Crystal & Space group & Theory & Average acoustic velocity [km s⁻¹] \\
\hline
Nb$_5$AlGa$_2$ & I4/mcm, no. 140 & ML-r²SCAN & 3.9 \\
SrTi(PrO$_3$)$_2$ & R$\bar{3}$, no. 148 & ML-r²SCAN & 3.3 \\
YAg$_4$B & P6/mmm, no. 191 & ML-r²SCAN & 2.2 \\
Ba$_7$Li$_4$Mg$_8$Zn$_7$Si$_{14}$ & I$\bar{4}$m2, no. 119 & ML-r²SCAN & 3.6 \\
Y$_3$Cu$_2$Zn$_9$ & R$\bar{3}$c, no. 167 & ML-r²SCAN & 2.7 \\
TaRh$_2$Ni & P4/mmm, no. 123 & ML-r²SCAN & 3.6 \\
La$_4$GaBiO & Cmcm, no. 63 & ML-r2SCAN+rVV10 & 2.2 \\
Ca$_7$LaMn$_3$Sn$_3$Bi$_3$Pd$_5$ & Pmmm, no. 47 & ML-r²SCAN & 2.5 \\
Ca2SbP & P63/mmc & ML-r²SCAN & 3.1 \\
CaIrCoSi$_2$ & I$\bar{4}$m2, no. 119 & ML-r²SCAN & 4.0 \\
Sr$_3$Pd$_2$Ga$_4$ & P4/m, no. 83 & ML-r²SCAN & 2.1 \\
NaFeO(SeO3) & Pbca & ML-r2SCAN+U+rVV10 & 3.2 \\
TbCoPb3 & I4mm & ML-r²SCAN & 1.5 \\
Sr$_2$NdYAg$_2$Te$_2$Se$_4$ & P$\bar{1}$, no. 2 & ML-r²SCAN & 2.2 \\
Al3Ga3Si3PtW2 & P-4m2 & ML-r²SCAN & 3.8 \\
LaPd$_2$SbGe & P4/nmm, no. 129 & ML-r²SCAN & 2.3 \\
Ni$_3$InAg$_2$ & R$\bar{3}$m, no. 166 & ML-r²SCAN & 2.5 \\
YZnSbO & P4/nmm, no. 129 & ML-r²SCAN & 2.3 \\
ScRhMn$_5$ & P4/mmm, no. 123 & ML-r²SCAN & 3.3 \\
ScMgGa$_2$ & P4/mmm, no. 123 & ML-r²SCAN & 3.9 \\
Sr$_3$Al$_2$Si$_4$ & C2/m, no. 12 & ML-r²SCAN & 3.9 \\
V12Bi2Pb2SeN3 & Pnma & ML-r2SCAN+rVV10 & 2.6 \\
MgSnSc$_2$O$_6$ & R3, no. 146 & ML-r²SCAN & 4.7 \\
Y$_8$SiTe$_3$S$_4$ & R$\bar{3}$m, no. 166 & ML-r²SCAN & 3.4 \\